{"compound": "Si3S4", "space_group": "R-3m", "system": "(0001) surface", "method": "an ML model of the study of adsorption in HSE06+D4 (starting from r²SCAN's structures)", "adsorption energy of H by HSE06+D4 [eV]": 0.93}
{"compound": "Zr3Ga2Co4Rh6", "space_group": "Fddd", "system": "(011) surface", "method": "ML-RPBE", "adsorption energy of OH by RPBE [eV]": -1.13}
{"compound": "Sc4Au3Al", "space_group": "R-3m, rhombohedral", "system": "(01-18) surface", "method": "an ML model of the study of adsorption in HSE06+D4 (starting from r²SCAN's structures)", "adsorption energy of OH by HSE06+D4 [eV]": -2.38}
{"compound": "Tl3Bi2CrS6", "space_group": "C2/m, monoclinic", "system": "(201) surface", "method": "an ML model of the study of adsorption in HSE06+D4 (starting from r²SCAN's structures)", "adsorption energy of H by HSE06+D4 [eV]": 0.36}